Estimates, from a fitted model

Columns: ML-estimated volume per atom [Å³]; ML-estimated bulk modulus [gigapascals]
Ba₃PrSb₂O₉ 15.7 113
Cs₀.₀₃K₂.₉₇P₂H₇C₄O₁₂ (P1̄) 12.0 19.0
BaSrAl₄S₈ (Imm2) 24 38.6
RbSbClF₃ (I4̄2m) 22 15.5
Na₂PAu 21 35.5
Y4NiHg 26 60
Sb₄Se₅Cl₂ 28 25.3
Zn₃NF₃ 11.5 115
MgH₇C₃NO₆ 10.1 20.8
TiCr₂O₈ 13.9 44.0
VNiH4O3F 8.8 63
NaTaWO₅ 12.0 144
Rb₂VP₂S₈ 26 16.7
RbBaAsO₄ (Pnma) 17.4 49.2
Sr₂Gd₄Pd₂WO₁₂ 13.5 143
In₂Ir 20 123
KSm0.99La0.01O2 17.3 79
CsCa₀.₉Mg₀.₁H₃ 20 21.4
ScSBr 25 25.5
Rb₂Sb₄As₄O₁₅ 17.4 25.7
Al₀.₇₉Cd₀.₂₁AgSe₂ 25 53
Ba2Mg2NiSe2O2 20 60
Cs3Nb2AsS11 28 16.8
CdSiN₂ 11.8 185